Er3In2CoNi in C2 / ML-r2SCAN / elastic shear modulus 34.0 GPa
ZrPtAuIn2 in P4/nmm / ML-r2SCAN / bulk elastic modulus 122 GPa
amorphous ZrO2–Bi3Ir interface / ML-r2SCAN (remark: a learned potential made the glass) / unrelaxed W_sep 0.13 J/m²
Ga4Sn3O12 in P-1, interstitial H / an ML model of the study of a defect (r²SCAN, against HSE06's band edges) (remark: further charges may be stable) / defect formation energy (DFE) with EF at the center of the band gap, under defect-favoring growth conditions -0.69 eV
ZnSnAsP in I212121, Ca dopant on a Zn site / ML-HSE06 (remark: further charges may be stable) / (0/−) defect level above the top of the valence band 1.52 eV
Sr solute in Pt at 600 K / ML-r2SCAN / Gibbs energy of GB segregation -1.50 eV
ZnSn2O2(PO4)2 in Fdd2 / ML-r²SCAN, over all directions / average electron effective mass 0.41 m0
BaHf2N3(0001) surface in P-3m1 / ML-PBEsol / surface energy 0.74 J/m²
Mg3MnNb3ZnTe6As2 in R-3m / ML-r2SCAN / formation energy per atom -0.64 eV atom⁻¹
a-ZrBOxNy (Zr:B = 91:9, O:N = 80:20) / ML-r²SCAN+rVV10 (remark: a learned potential made the glass) / density 5.35 g/cc
cadmium metatantalate in P42/mnm, N dopant on an O site, in the growth limit that most favours this defect / ML-r²SCAN with HSE06 band edges (remark: further charges may be stable) / E_form (EF at midgap) 2.15 eV
a-W0.28Si0.5Se0.22 / ML-r2SCAN (remark: a learned potential made the glass) / formation energy per atom 0.03 eV atom⁻¹
TiNi on AlAs(001) / ML-r2SCAN / specific interfacial energy 0.50 J/m²
Ac(OH)S(11-20) surface in P3m1, from the bulk band edges / ML-r2SCAN / ionization energy 4.95 eV
HfH2/SiGe(001) / ML-r²SCAN with HSE06 band edges (remark: this method failed a lab check) / n-type barrier height 0.49 eV
ruthenium metal in P63/mmc, dilute Si solute / ML-r2SCAN / ΔH_sol (elemental solute reference) -0.48 eV